Rough figures, taken from calculations and perturbed at random

compound; space group; case; method; binding energy of the complex ((La_Hf-V_O)^{-} formed from La_Hf^{-} + V_O^{0}, energy cost of separating the pair) [eV]
monoclinic hafnium(IV) oxide; P21/c, no. 14; La-on-Hf substitution adjacent to an O-site vacancy (La_Hf–V_O); approximate HSE; 0.69